Machine-learning estimates (not calculations):

LaAlO3/NaSbO3, coherently strained to (001)-oriented La0.5Bi0.5AlO3
functional: an ML model of a dielectric-dependent hybrid + SOC
remark: this method failed a lab check
valence-band offset (LaAlO3 minus NaSbO3): 0.87 eV

β-(In0.125Ga0.875)2O3/β-AlIn0.25Ga0.75O3, coherently strained to (001)-oriented β-Lu0.25In1.75O3
functional: an ML model of a dielectric-dependent hybrid + SOC
remark: this method failed a lab check
valence-band offset (β-In0.25Ga1.75O3 minus β-AlIn0.25Ga0.75O3): 0.15 eV